Predictions of a model fitted to DFT for real and hypothetical materials (not calculations)

an ML model of a dielectric-dependent hybrid + spin-orbit coupling predicts that the interface of β-Al0.25In0.5Ga1.25O3 with β-AlGaO3, (001) orientation, at the in-plane lattice constant of β-Ga2O3 (remark: this method failed a lab check) has a conduction-band edge of β-AlGaO3 above that of β-Al0.25In0.5Ga1.25O3 of 1.09 eV.
an ML model of a dielectric-dependent hybrid + spin-orbit coupling gives the interface of β-(In0.125Ga0.875)2O3 with β-Al0.25In0.25Ga1.5O3, (−201) orientation, at the in-plane lattice constant of β-Al0.25In0.5Ga1.25O3 (remark: this method failed a lab check) a conduction-band edge of β-Al0.25In0.25Ga1.5O3 above that of β-In0.25Ga1.75O3 of 0.13 eV.
an ML model of a dielectric-dependent hybrid + spin-orbit coupling predicts that the interface of BiIn0.75Lu0.25O3 with PbTi0.5Ge0.5O3, (001) orientation, at the in-plane lattice constant of SrTiO3 (remark: this method failed a lab check) has a conduction-band edge of PbTi0.5Ge0.5O3 above that of BiIn0.75Lu0.25O3 of -0.48 eV.
an ML model of a dielectric-dependent hybrid + spin-orbit coupling predicts that the interface of β-Al1.5In0.25Ga0.25O3 with β-AlIn0.5Ga0.5O3, (010) orientation, at the in-plane lattice constant of β-Al0.5Ga1.5O3 (remark: this method failed a lab check) has a conduction-band edge of β-AlIn0.5Ga0.5O3 above that of β-Al1.5In0.25Ga0.25O3 of -1.01 eV.